# Estimates from a network trained on simulations for possibly hypothetical materials (not calculations)

AgMgPO4 (I-4)
functional: ML-r²SCAN
predicted E_g^dir: 3.2 eV

K3Ba2PaS6 (C2/m)
functional: ML-HSE
predicted E_g^dir: 3.4 eV

CClO2NF2 (I-4)
functional: ML-HSE
predicted E_g^dir: 5.2 eV

Sn3Mo2O12 (C2/c)
functional: ML-HSE
predicted E_g^dir: 3.6 eV